Estimates from a network trained on simulations for real and hypothetical materials (not calculations).

When the (312) surface of Ga2WN4 [I-42d] is calculated with ML-r2SCAN, the surface energy is 1.65 J/m2.